Surrogate-model predictions

According to ML-predicted r2SCAN+rVV10, Cmcm Nb2B3(111) on Pnma SnSe(100) (remark: this method failed a lab check: work of separation) has a work of separation of 1.31 J/m². At the ML-predicted r2SCAN+rVV10 level, aluminum(110) on yttrium diboride (11-20) shows a work of separation of 2.97 J/m².